Estimates for ideal, clean interfaces

[surrogate r2SCAN+rVV10] hafnium dihydride (101) grown on palladium monotelluride (10-10): work of separation = 1.5 J/m²
[surrogate r2SCAN+rVV10] rhombohedral germanium telluride (11-20) grown on iron diarsenide (010): work of separation = 0.7 J/m²
[surrogate r2SCAN+rVV10] YZn(110) grown on CsCuO(010) (remark: this method failed a lab check: work of separation): work of separation = 0.9 J/m²
[surrogate r2SCAN+rVV10] niobium gallium carbide (0001) grown on cadmium diphosphide (110) (remark: this method failed a lab check: work of separation): work of separation = 2.9 J/m²
[surrogate r2SCAN+rVV10] hexagonal yttrium disilicide (10-10) grown on strontium disulfide (001) (remark: this method failed a lab check: work of separation): work of separation = 1.4 J/m²
[surrogate r2SCAN+rVV10] strontium fluoride (111) grown on zinc selenide (111)B: work of separation = 0.5 J/m²
[surrogate r2SCAN+rVV10] Pm-3m LuMg(110) on P63/mmc Ta3AlC2(0001): work of separation = 3.4 J/m²
[surrogate r2SCAN+rVV10] thorium monophosphide (100) grown on indium monoselenide (0001) [P63/mmc] (remark: this method failed a lab check: work of separation): work of separation = 0.6 J/m²
[surrogate r2SCAN+rVV10] R-3m RbDyO2(10-14) on Fm-3m Cs2PbCl6(110): work of separation = 0.7 J/m²
[surrogate r2SCAN+rVV10] Gd2BiO2(001) grown on magnesium aluminate (100) (remark: this method failed a lab check: work of separation): work of separation = 2.3 J/m²
[surrogate r2SCAN+rVV10] VTc(110) grown on Nb5Te4(100): work of separation = 1.5 J/m²
[surrogate r2SCAN+rVV10] TiW(110) [bcc (110)] grown on AuSn4(010): work of separation = 2.9 J/m²
[surrogate r2SCAN+rVV10] barium zincate (01-12) grown on silicon carbide (100) [F-43m]: work of separation = 3.5 J/m²
[surrogate r2SCAN+rVV10] tantalum nitride (11-20) [P-6m2] grown on niobium digermanide (0001): work of separation = 3.6 J/m²
[surrogate r2SCAN+rVV10] lanthanum oxyorthosilicate (100)/strontium(111) interface (remark: this method failed a lab check: a work of adhesion's change between two substrates): work of separation = 0.8 J/m²
[surrogate r2SCAN+rVV10] chromium tetraboride (101) grown on rubidium auride oxide (100) (remark: this method failed a lab check: work of separation): work of separation = 1.1 J/m²
[surrogate r2SCAN+rVV10] HfIr3(100) grown on InGaP2(112) [zincblende (110)] (remark: this method failed a lab check: work of separation): work of separation = 3.9 J/m²
[surrogate r2SCAN+rVV10] ditantalum nitride (0001) grown on hexagonal gallium nitride (0001)B (remark: this method failed a lab check: work of separation): work of separation = 4.4 J/m²
[surrogate r2SCAN+rVV10] yttrium diboride (11-20) grown on Hf3AlN(010): work of separation = 3.1 J/m²
[surrogate r2SCAN+rVV10] calcium(110) grown on molybdenum disilicide (110): work of separation = 1.8 J/m²
[surrogate r2SCAN+rVV10] V3B4(112) grown on MgPd(100): work of separation = 3.3 J/m²
[surrogate r2SCAN+rVV10] scandium diboride (0001) grown on tantalum diboride (10-11): work of separation = 4 J/m²
[surrogate r2SCAN+rVV10] osmium diboride (110)/potassium(110) interface (remark: this method has passed no lab check, and failed one on pairs that react): work of separation = 1.4 J/m²
[surrogate r2SCAN+rVV10] Hf5Te4(110) grown on dicalcium stannide (001) (remark: this method failed a lab check: work of separation): work of separation = 0.8 J/m²
[surrogate r2SCAN+rVV10] TbHg(111) grown on MgO2H2(0001) (remark: this method failed a lab check: work of separation): work of separation = 0.9 J/m²
[surrogate r2SCAN+rVV10] Ta2GaC(0001) grown on cobalt monoboride (110): work of separation = 5.4 J/m²
[surrogate r2SCAN+rVV10] Fm-3m Rh(110) on P42/mnm NiF2(110) (remark: this method failed a lab check: work of separation): work of separation = 0.9 J/m²
[surrogate r2SCAN+rVV10] Fm-3m Co2FeAl(111) on Pm-3m Ni3Si(110): work of separation = 5.2 J/m²
[surrogate r2SCAN+rVV10] platinum manganese (001) grown on iron(110): work of separation = 4.4 J/m²
[surrogate r2SCAN+rVV10] tantalum nitride (10-10) [P-6m2] grown on discandium carbide (0001): work of separation = 3.8 J/m²
[surrogate r2SCAN+rVV10] P63/mmc Zr(10-11) on P63mc BeO(11-20) (remark: this method failed a lab check: work of separation): work of separation = 1.2 J/m²
[surrogate r2SCAN+rVV10] P4mm PbTiO3(100) on I4/mmm Tb2O2Te(103): work of separation = 1.7 J/m²